Estimates for ideal, clean interfaces

| Crystal | Functional | Remark | Work of separation [J/m²] |
|---|---|---|---|
| P4/mbm Hf3Si2(100) on Pca21 HfO2(100) | ML-predicted r2SCAN+rVV10 | this method failed a lab check: work of separation | 2.17 |
| Ta(100) (Im-3m)/TiGa3(112) (I4/mmm) interface | ML-predicted r2SCAN+rVV10 | - | 3.59 |
| Cu2ZnGeSe4(101) (I-42m)/GaSb(110) (F-43m) interface | ML-predicted r2SCAN+rVV10 | - | 0.79 |
| F-43m AlAs(110) on R-3m KTbS2(10-14) | ML-predicted r2SCAN+rVV10 | - | 0.67 |
| MgAu(100) (Pm-3m)/Nb2AlC(0001) (P6_3/mmc) interface | ML-predicted r2SCAN+rVV10 | - | 3.41 |
| Au(111) (Fm-3m)/Li(111) (Im-3m) interface | ML-predicted r2SCAN+rVV10 | - | 2.39 |
| LaMg3(110) (Fm-3m)/HfZrO4(001) (P2_1) [ferroelectric hafnia (100)] interface | ML-predicted r2SCAN+rVV10 | this method failed a lab check: work of separation | 1.46 |
| La(111)/ZrO2(−111) (baddeleyite type) | ML-predicted r2SCAN+rVV10 | this method failed a lab check: a work of adhesion's change between two substrates | 1.54 |